| Compound | Symmetry | System | Method | Remark | Result |
|---|---|---|---|---|---|
| YInO3/Ba0.5Sr0.5TiO3 on BaGeO3(001) | - | - | an ML model of a dielectric-dependent hybrid with spin–orbit coupling | this method failed a lab check | conduction band offset E$_{c}$(second layer) − E$_{c}$(first layer) -1.50 eV |
| Mg$_{3}$Ge$_{9}$B$_{36}$C | R3m | (11$\bar{2}$0) surface | an ML model of the study of adsorption in HSE06+D4 (starting from r²SCAN+rVV10's structures) | - | H adsorption energy (HSE06+D4) -1.17 eV |
| amorphous Mg$_{0.31}$Sb$_{0.33}$Te$_{0.36}$ | - | - | ML-r²SCAN with HSE06's shift | a learned potential made the glass; this method failed a lab check | estimated optical gap E$_{opt}$ from Tauc extrapolation 1.13 eV |
| AgHg3Ti3NbO12 | R3 | - | ML-r²SCANh | without LO-TO splitting | highest phonon wavenumber at q = 0 (without LO–TO splitting) 836 cm^-1 |
| TiSb$_{2}$O$_{7}$ | P2$_{1}$/c | - | ML-r2SCAN meta-GGA | - | effective mass (holes) 3.6 mₑ |
| Pt$_{3}$Ba/a-HfO$_{2}$ | - | - | ML-r2SCAN meta-GGA | a learned potential made the glass | unrelaxed work of separation 1.78 J m⁻² |
| Rh$_{4}$Au$_{4}$In$_{3}$ | Immm | - | ML-r2SCAN meta-GGA | - | enthalpy of formation -0.19 eV/atom |
| ZnO/In$_{0.25}$Al$_{0.4375}$Ga$_{0.3125}$N heterojunction, pseudomorphic on GaN(0001) | - | - | ML-HSE06 with spin–orbit coupling | this method failed a lab check | valence band offset E$_{v}$(first layer) − E$_{v}$(second layer) 0.12 eV |
| rhombohedral NaScO$_{2}$(10$\bar{1}$4) on tetragonal SnO$_{2}$(100) | - | - | ML-r²SCAN+rVV10 with HSE06 band edges | - | valence band offset E$_{v}$(film) − E$_{v}$(substrate) 1.22 eV |
| FrAgMgS2 | Cmme | (001) surface | ML-r²SCAN+rVV10 | - | IP 3.51 eV |
| amorphous Si$_{0.14}$Sb$_{0.27}$Se$_{0.59}$ | - | - | ML-HSE06 hybrid DFT | a learned potential made the glass | estimated band gap excluding tail states 2.20 eV |
| Ca8RhZn2 | C2/m | (10-1) surface | ML-r2SCAN meta-GGA | - | E$_{vac}$ − E$_{F}$ 2.69 eV |
| Zr$_{2}$Ni on an AlGaAs$_{2}$(001) substrate | - | - | ML-r²SCAN with HSE06 band edges | this method failed a lab check | n-type barrier height 0.78 eV |
| bcc Ta | - | dilute-limit Ga incorporation | ML-r2SCAN meta-GGA | - | solution energy referenced to the solute's elemental chemical potential -0.40 eV |
| β-Al$_{1.25}$Ga$_{0.75}$O$_{3}$/β-Al$_{0.75}$Ga$_{1.25}$O$_{3}$ heterojunction, pseudomorphic on β-Al$_{0.5}$Ga$_{1.5}$O$_{3}$(010) | - | - | an ML model of a dielectric-dependent hybrid with spin–orbit coupling | this method failed a lab check | valence band offset E$_{v}$(first layer) − E$_{v}$(second layer) -0.09 eV |
| SrBaS$_{2}$ | R$\bar{3}$m | (11$\bar{2}$0) surface, from the bulk band edges | ML-HSE06 hybrid DFT | - | IP 4.97 eV |